Q: What does ML-r²SCAN give for Y2CoSn8 (space group P4/mmm)?
A: The formation energy is -0.28 eV per atom.

Task: estimate the ML-r²SCAN result for Pt2Pd3ZnZr18 (space group I4/mmm, no. 139).
Answer: formation energy -0.39 eV per atom